compound; space group; case; method; remark; result
CoCuSn; P63mc; -; ML-DFT (r2SCAN); without LO-TO splitting; highest optical phonon frequency at Γ 239 cm^-1
Ag3 Ba2 P1; I4/m; -; ML-DFT (r2SCAN); -; bulk modulus K 42.6 GPa
Ti-terminated Ti2SC (0001) (211 MAX structure)–Rh (001) interface; -; -; ML-r2SCAN+rVV10; this method failed a lab check; ideal work of separation 5.93 J/m2
Ga1 O3 Y1; Pcca; -; ML-hybrid DFT (HSE06); -; electronic part of the relative permittivity (εel) 3.50
(001)-oriented aluminium phosphate surface; P-1; from the bulk band edges; ML-hybrid DFT (HSE06); -; valence band maximum below the vacuum level 9.59 eV
amorphous Ga43Sb24Te17Se16; -; -; ML-r2SCAN+rVV10; a learned potential made the glass; modulus of elasticity 43.7 GPa
amorphous Co59H41 (density 1.778 g/cm³); -; -; ML-r2SCAN+rVV10; a learned potential made the glass; per-atom formation energy 0.19 eV atom⁻¹
KNb0.5Sb0.5O3/Y0.5Bi0.5ScO3 interface (substrate: La0.5Bi0.5In0.5Lu0.5O3(001)); -; -; an ML model of a dielectric-dependent hybrid + SOC; this method failed a lab check; hole barrier from KNb0.5Sb0.5O3 into Y0.5Bi0.5ScO3 -0.81 eV
Ag5In; Cmmm; -; ML-DFT (r2SCAN); -; rigidity modulus 24.8 GPa
F3 Fe2 N1; P21/c; -; ML-r2SCAN+U and HSE06; -; static dielectric constant κ 10.3
Co8 O24 Sc7 Y1; P1; -; ML-hybrid DFT (HSE06); -; electronic part of the relative permittivity (εel) 5.48
K6OTe2; P-3m1; -; ML-DFT (r2SCAN); -; hole effective mass mh* 6.4 m_0
Pt(Au) alloy at 650 K; -; -; ML-DFT (r2SCAN); -; grain-boundary segregation free energy ΔG_seg -0.16 eV
In0.125Ga0.875As0.25Sb0.75/InAlAs (In content 12.5%) interface (substrate: GaSb(001)); -; -; ML-HSE06 + SOC; this method failed a lab check; electron barrier from In0.125Ga0.875As0.25Sb0.75 into In0.125Al0.875As 0.27 eV
Au1 Pt6 Rh5; Immm; -; ML-DFT (r2SCAN); -; predicted Eg 0.00 eV
(0001)-oriented La1 N4 Tb3 surface; P63/mmc; -; ML-DFT (r2SCAN); 4f levels left out; valence band maximum below the vacuum level 3.10 eV
In2 La12 Pd1 Se14; P4/mmm; -; ML-r2SCAN+rVV10; -; predicted Eg 0.00 eV
CsSrDySe3; P-1; -; ML-DFT (r2SCAN); -; E_f -2.10 eV atom⁻¹
amorphous HfO2-SnO2 (molar ratio 60:40); -; -; ML-r2SCAN+rVV10; a learned potential made the glass; mass density (ρ) 8.27 g/cm3
Cd1 Se3 Si1 Te1 Y2; Cm; V_Y× defect, under yttrium-rich conditions; ML-DFT (r2SCAN); -; defect formation energy 5.10 eV
(10-1)-oriented Cr1 Cs1 P2 S7 surface; C2; -; ML-DFT (r2SCAN); -; valence band maximum below the vacuum level 5.47 eV
Ca1 Cu1 F4; I41/a; Cu_Ca defect; ML-hybrid DFT (HSE06); further charges may be stable; ε(+1/0) − Ev 0.91 eV
amorphous HfO2-Nb2O5-CaO-SiO2 (molar ratio 63.6:13.6:19.3:3.4); -; -; ML-r2SCAN+rVV10; a learned potential made the glass; per-atom formation energy -3.45 eV atom⁻¹
F6 Fe2 Mg1; P42/mnm; calculated at 300 K; ML-r2SCAN+U; -; lattice contribution to thermal conductivity in the isotopically pure limit 8.5 W/m·K
LiYZnAs2; P3m1; Y vacancy; ML-r2SCAN+rVV10 with HSE06 band edges; further charges may be stable; ε(0/-1) − Ev 0.00 eV
F3 Ga3 Zn8; Immm; -; ML-DFT (r2SCAN); -; plasma frequency ωp 4.94 eV
Rh(I) alloy at 800 K; -; -; ML-DFT (r2SCAN); -; grain-boundary segregation free energy ΔG_seg -1.29 eV
F-43m SiC(110) on R-3m NaTlO2(10-14); -; -; ML-r2SCAN+rVV10 with HSE06 band edges; -; hole barrier from SiC into NaTlO2 1.26 eV
In1 N1 Ta2; P63/mmc; -; ML-DFT (PBEsol); -; rigidity modulus 92 GPa
Co2 Ga3 Ru1; P4/mmm; -; ML-DFT (r2SCAN); -; E_f -0.23 eV atom⁻¹
NaCaGa3P4; P2221; -; ML-hybrid DFT (HSE06); -; predicted Eg 1.37 eV
Li3 Mg1 Na1 O6 Te1; C2; -; ML-hybrid DFT (HSE06); -; predicted Eg 5.24 eV